Estimates for ideal, clean interfaces

formula	theory	work of separation [J/m²]
tetragonal Bi2MgO6 (100) on a rhombohedral NaHF2 (01-12) substrate	ML-predicted r2SCAN+rVV10	0.94